Properties predicted by machine learning for real and hypothetical materials:

crystal & space group & method & predicted band-gap energy [eV] \\
\hline
K2LaSbS4 & C2 & ML-DD-RSH-CAM with spin-orbit coupling & 2.61 \\